Estimates, from a fitted model

Each compound, then its ML-estimated a lattice parameter [Å]
VZn2Sn [Fm-3m, cubic], 5.899
K2RbAsSe4 [I-42m, tetragonal], 8.81
Tb0.08Nd0.92ZnAgP2 [P-3m1, trigonal], 4.155
Al2Te5O16 [I4/mmm, tetragonal], 7.92
S0.04Te0.96 [Fm-3m, cubic], 5.772
As0.98InP0.02Pt5 [P4/mmm, tetragonal], 3.943
Cr0.88Pt5.12P [P4/mmm, tetragonal], 3.925
FeO7SbY2 [Fd-3m, cubic], 9.99